compound; functional; remark; mass density (ρ) [g cm⁻³]
non-crystalline SiTeS (atomic ratio Si:Te:S = 65:15:20); ML-r2SCAN+rVV10; a learned potential made the glass; 3.0